Machine-learning estimates, not calculations

We ran surrogate r2SCAN+rVV10 on a film of pyrite-type PdSb2(111) on fcc Rh(111) and found that its work of separation is 2.9 J/m².
We ran surrogate r2SCAN+rVV10 on a film of fcc Au(111) on orthorhombic antiperovskite Ba3GeO(010) (remark: this method failed a lab check: work of separation) and found that its work of separation is 1.2 J/m².